## GdGe16PTe30 [No. 1]
ML-hybrid DFT (HSE06) results
predicted band gap: 0.65 eV

## ErCd3Pb3I15 [No. 63]
ML-hybrid DFT (HSE06) results
remark: 4f levels left out
predicted band gap: 3.04 eV